Surrogate-model predictions (not first-principles results):

Ba₅GeS₃ (P2₁/m, no. 11) / ML-r2SCAN+rVV10 / formation energy from the elements -1.81 eV atom⁻¹
Y₅AsSe₄ (Immm, no. 71) / ML-r2SCAN+rVV10 / formation energy from the elements -2.03 eV atom⁻¹